Estimates for ideal, clean interfaces

At the surrogate r2SCAN+rVV10 level, RuAl(110) deposited on HfC(100) shows an ideal work of separation of 3.11 J m⁻².
At the surrogate r2SCAN+rVV10 level, I4/m Zr5Te4(110) on Pnma CuSbS2(001) (remark: this method failed a lab check: work of separation) shows an ideal work of separation of 0.79 J m⁻².
At the surrogate r2SCAN+rVV10 level, P4/nmm InBi(102) on Fm-3m Ni(100) shows an ideal work of separation of 2.3 J m⁻².
According to surrogate r2SCAN+rVV10, NiAl(110) deposited on Li$_2$AgSb(110) (remark: this method failed a lab check: work of separation) has an ideal work of separation of 1.66 J m⁻².
At the surrogate r2SCAN+rVV10 level, ThIr$_5$(0001) deposited on trigonal La$_2$O$_3$(0001) (remark: this method failed a lab check: work of separation) shows an ideal work of separation of 1.47 J m⁻².
At the surrogate r2SCAN+rVV10 level, Pm-3m YAg(110) on P6/mmm YGa2(11-20) shows an ideal work of separation of 2.31 J m⁻².
At the surrogate r2SCAN+rVV10 level, P4/mmm MnPt(001) on R3m MoS2(0001) (remark: this method failed a lab check: work of separation) shows an ideal work of separation of 1.45 J m⁻².
At the surrogate r2SCAN+rVV10 level, P2/c InTaO4(010) on P21/m V2O5(001) shows an ideal work of separation of 0.25 J m⁻².
According to surrogate r2SCAN+rVV10, Ni(001) on a TaSi$_2$(10$\bar{1}$1) substrate (remark: this method has passed no lab check, and failed one on pairs that react) has an ideal work of separation of 4.68 J m⁻².
According to surrogate r2SCAN+rVV10, cubic ZrO$_2$(111) deposited on SmSI(0001) has an ideal work of separation of 0.18 J m⁻².
At the surrogate r2SCAN+rVV10 level, P63/mcm Sc5Si3(0001) on Fm-3m Na2O(111) (remark: this method failed a lab check: work of separation) shows an ideal work of separation of 1.59 J m⁻².
At the surrogate r2SCAN+rVV10 level, Nb(110) on ScB2(10−11) (aluminium diboride structure) (remark: this method has passed no lab check, and failed one on pairs that react) shows an ideal work of separation of 3.46 J m⁻².
According to surrogate r2SCAN+rVV10, NiAs(10$\bar{1}$1) deposited on TiSi$_2$(021) (Cmcm) has an ideal work of separation of 2.49 J m⁻².
According to surrogate r2SCAN+rVV10, P63/mmc NiAs(10-10) on F-43m InP(110) (remark: this method failed a lab check: work of separation) has an ideal work of separation of 0.95 J m⁻².
According to surrogate r2SCAN+rVV10, Pm-3m ScPt(110) on I4/mcm V5Si3(110) has an ideal work of separation of 3.1 J m⁻².
According to surrogate r2SCAN+rVV10, LaMg$_2$(100) deposited on SiC(100) (F$\bar{4}$3m) (remark: this method failed a lab check: work of separation) has an ideal work of separation of 4.08 J m⁻².
According to surrogate r2SCAN+rVV10, monoclinic Ga$_2$O$_3$(100) deposited on SrZn$_2$As$_2$(10$\bar{1}$1) has an ideal work of separation of 0.57 J m⁻².
According to surrogate r2SCAN+rVV10, Ru(0001) on a CoSi$_2$(111) substrate (remark: this method has passed no lab check, and failed one on pairs that react) has an ideal work of separation of 4.6 J m⁻².
At the surrogate r2SCAN+rVV10 level, LaScO$_3$(100) deposited on Co$_3$O$_4$(110) shows an ideal work of separation of 2.63 J m⁻².
At the surrogate r2SCAN+rVV10 level, Pt$_2$Si$_3$(0001) deposited on SrZrN$_2$(10$\bar{1}$4) (remark: this method failed a lab check: work of separation) shows an ideal work of separation of 1.88 J m⁻².
According to surrogate r2SCAN+rVV10, Sr$_3$As$_4$(110) deposited on BaSnO$_3$(100) has an ideal work of separation of 1.53 J m⁻².
At the surrogate r2SCAN+rVV10 level, IrSi(010) deposited on HfW$_2$(111) shows an ideal work of separation of 5.1 J m⁻².
At the surrogate r2SCAN+rVV10 level, SrPd$_2$(110) deposited on NdPt$_2$(110) shows an ideal work of separation of 3.25 J m⁻².
At the surrogate r2SCAN+rVV10 level, Ni$_3$Se$_2$(01$\bar{1}$2) deposited on AgAlO$_2$(10$\bar{1}$0) (remark: this method failed a lab check: work of separation) shows an ideal work of separation of 0.4 J m⁻².